Properties predicted by machine learning for possibly hypothetical materials (not first-principles results):

According to ML-HSE06 with spin–orbit coupling, the interface of AlGaP (Al content 12.5%) with Al0.1875Ga0.8125As0.625P0.375 grown on In0.125Ga0.875As(001) (remark: this method failed a lab check) has a hole barrier from the first layer into the second of -0.1 eV. According to ML-HSE06 with spin–orbit coupling, Hg0.625Mg0.375Te/Cd0.25Mg0.75Te on CdTe(001) (remark: this method failed a lab check) has a hole barrier from the first layer into the second of 0.6 eV. According to ML-HSE06 with spin–orbit coupling, the interface of AlGaAs (Al content 31.25%) with AlAsP (P content 43.75%) grown on GaP(001) (remark: this method failed a lab check) has a hole barrier from the first layer into the second of 0.7 eV. At the ML-HSE06 with spin–orbit coupling level, the interface of GaP with InGaAs (In content 43.75%) grown on InP(110) (remark: this method failed a lab check) shows a hole barrier from the first layer into the second of -0.1 eV. At the ML-HSE06 with spin–orbit coupling level, Zn0.8125Cd0.1875S/ZnS0.1875Se0.8125 on Ge(110) (remark: this method failed a lab check) shows a hole barrier from the first layer into the second of -0.5 eV. At the ML-HSE06 with spin–orbit coupling level, the interface of InSb with InAsSb (Sb content 6.25%) grown on GaSb(001) (remark: this method failed a lab check) shows a hole barrier from the first layer into the second of 0.8 eV. According to ML-HSE06 with spin–orbit coupling, Si0.28125Ge0.71875/Al0.3125Ga0.6875As0.4375P0.5625 on Ge(001) (remark: this method failed a lab check) has a hole barrier from the first layer into the second of 0.7 eV. According to ML-HSE06 with spin–orbit coupling, the interface of SiGe (Ge content 21.875%) with SiGe (Ge content 46.875%) grown on Ge(110) (remark: this method failed a lab check) has a hole barrier from the first layer into the second of -0.1 eV. At the ML-HSE06 with spin–orbit coupling level, ZnSe0.875Te0.125/GaAs on GaAs(001) (remark: this method failed a lab check) shows a hole barrier from the first layer into the second of -0.6 eV. At the ML-HSE06 with spin–orbit coupling level, the interface of AlAsSb (Sb content 93.75%) with InAlAs (In content 50%) grown on InP(110) (remark: this method failed a lab check) shows a hole barrier from the first layer into the second of 0.7 eV. At the ML-HSE06 with spin–orbit coupling level, the interface of InAsP (P content 93.75%) with In0.5625Ga0.4375As0.9375Sb0.0625 grown on InP(001) (remark: this method failed a lab check) shows a hole barrier from the first layer into the second of -0.5 eV. According to ML-HSE06 with spin–orbit coupling, the interface of InAlP (In content 93.75%) with InAsP (P content 81.25%) grown on AlAs0.5Sb0.5(001) (remark: this method failed a lab check) has a hole barrier from the first layer into the second of -0.1 eV.